{"compound": "LaGa3O3", "space_group": "Pc", "system": "Ga and La on each other's sites, charge: 0", "method": "ML-DFT-r2SCAN", "formation energy of a close antisite pair [eV]": 3.70}
{"compound": "P21 HfZrO4(001) [ferroelectric hafnia (100)] on F-43m GaP(110)", "method": "ML-r²SCAN+rVV10 with HSE06 band edges", "VBO (HfZrO4 − GaP) [eV]": -3.28}
{"compound": "LiAlSi", "space_group": "No. 216", "system": "antisite Si on the Al sublattice (SiAl)", "method": "ML-DFT-HSE06", "remark": "further charges may be stable", "charge-state transition level (+/0) referenced to the VBM [eV]": 0.44}
{"compound": "Cd4TeSe3", "space_group": "No. 160", "system": "Tm on the Cd site (TmCd), defect formation energy minimized over growth conditions", "method": "ML-r²SCAN+rVV10 with HSE06 band edges", "remark": "further charges may be stable", "defect formation energy at mid-gap [eV]": 0.75}
{"compound": "FeWN3", "space_group": "No. 11", "system": "interstitial N (N(i))", "method": "ML-r²SCAN with HSE06 band edges", "remark": "further charges may be stable", "charge-state transition level (+/0) referenced to the VBM [eV]": 1.22}
{"compound": "Li4CoMnO6", "space_group": "No. 5", "method": "ML-DFT-r2SCAN", "compression modulus [GPa]": 128}
{"compound": "CsLaCdSe3", "space_group": "No. 63", "method": "ML-DFT-HSE06", "estimated E_gap [eV]": 3.08}
{"compound": "BaSnO3/Ba0.5Pb0.5TiO3 heterojunction, coherently strained to (001)-oriented K0.5Na0.5Nb0.5Sb0.5O3", "method": "an ML model of a dielectric-dependent hybrid with spin–orbit coupling", "remark": "this method failed a lab check", "VBO (BaSnO3 − Ba0.5Pb0.5TiO3) [eV]": -1.56}